Estimated by a model fitted to DFT

When NbAs(103) [I41md] with a MgAg(110) [Pm-3m] overlayer is calculated with estimated r2SCAN+rVV10, the W_sep is 1.7 J/m^2.